ML estimates for real and hypothetical materials:

According to ML-r2SCAN+U, Pb2CrF7 (P21/c) has an effective mass (holes) of 10.1 m_0.

According to ML-r²SCAN, Cu2InGaS4 (I-42m) has an effective mass (holes) of 0.87 m_0.